Surrogate-model predictions

ML-estimated r²SCAN+rVV10 predicts that cubic OsSi(100) grown on cubic PbS(100) has a work of separation of 1.7 J m⁻².

ML-estimated r²SCAN+rVV10 gives Fe(110)/C-terminated Ti3AlC(111) (remark: this method has passed no lab check, and failed one on pairs that react) a work of separation of 4.8 J m⁻².